In place of calculations or measurements, all entries below give a machine-learned model's estimate of what the named method would yield. Some random noise has been added.

With estimated r2SCAN+rVV10, the impurity-modified work of separation for the Cu (111)/TeO2 (101) interface after the addition of 5.8e14 atoms/cm² of B (remark: this method failed a lab check: a work of adhesion's change between two substrates) is 0.4 J m⁻².
For the S_i defect added to a single Zn4V defect in diamond-cubic germanium, estimated hybrid DFT (HSE06) gives the incremental binding energy (separate cluster and interstitial minus the combined complex, all neutral) as 5.36 eV.
Entry for a complex of substitutional F on the O site and interstitial Ru in anatase TiO2: estimated hybrid DFT (HSE06) binding energy (positive if they attract) (between neutral defects) = -0.13 eV.
Question: For a substitutional Li impurity at the Ge site adjacent to a substitutional Sb impurity at the Ge site (LiGe–SbGe) in zinc-blende SiGe (ordered mixed crystal), what is the association energy for neutral defects (positive = bound) in estimated hybrid DFT (HSE06)? Answer: 1.4 eV.
At the estimated DFT (r2SCAN) level, the relaxed separation energy per unit area for the Cu (111)-on-NiGe (011) interface carrying 7.0e14 Cl atoms per square centimetre (remark: not checked against measurements) is 0.27 J m⁻².
